formula & space group & system & theory & remark & (+1/0) defect level above the top of the valence band [eV] \\
\hline
Sr$_{3}$Al$_{3}$Ge$_{2}$SbO$_{14}$ & P321 & Ga-on-Ge substitution & ML-HSE06 & further charges may be stable & 0.56 \\
Li$_{4}$GdSbO$_{6}$ & C2 & Ti-on-Sb substitution & ML-r²SCAN with HSE06 band edges & further charges may be stable & 0.98 \\
arsenic(III) selenide & P2$_{1}$/c & I-on-Se substitution & ML-HSE06 & further charges may be stable & 1.30 \\
BGaS3 & Cmc21 & Ag on B's site & ML-r²SCAN+rVV10 with HSE06 band edges & further charges may be stable & 0.46 \\
In$_{3}$TaSe$_{4}$ & I-43m & I-on-Se substitution & ML-HSE06 & further charges may be stable & 1.60 \\
Bi$_{2}$PoTe$_{2}$ & R-3m & Sb-on-Te substitution & ML-r²SCAN+rVV10 with HSE06 band edges & further charges may be stable & 0.12 \\
ordered Hf$_{0.75}$Zr$_{0.25}$O$_{2}$ & P-1 & Fe-on-Hf substitution & ML-HSE06 & further charges may be stable & 0.42 \\
Hf$_{7}$TeO$_{16}$ & P1 & Al-on-Hf substitution & ML-HSE06 & further charges may be stable & 0.65 \\